Crystal, Symmetry, System, Theory, Remark, Result
AgNiSbS3, P212121, Ni on Sb's site, ML-DFT-HSE06, further charges may be stable, acceptor ionization energy (0/-) 0.63 eV
hexagonal Y3IrC4, "P63/mmc, #194", -, ML-DFT-PBEsol, -, resistivity ρ at 300 K 70 μΩ cm
monoclinic Sr8CdNi3O8F8, "C2, #5", -, ML-DFT-HSE06, -, predicted band-gap energy 3.73 eV
orthorhombic DyPaNi2B8, "Imm2, #44", -, ML-DFT-r2SCAN, -, plasma energy 2.53 eV